Neural-network predictions for materials that may not exist (not calculations).

ML-DFT (r2SCAN) gives triclinic BaCa4La2NiHg6 (space group P-1) a Drude plasma energy ħΩ_p of 2.61 eV.

ML-DFT (r2SCAN) predicts that hexagonal Cu2In3 (space group P63/mmc) has a Drude plasma energy ħΩ_p of 6.93 eV.

ML-DFT (r2SCAN) gives In2GeTe4 (space group R-3m) a Drude plasma energy ħΩ_p of 1.02 eV.

ML-DFT (r2SCAN) predicts that tetragonal TaNb4N4 (space group I4/m) has an unscreened plasma frequency ω_p from the r²SCAN functional of 4.37 eV.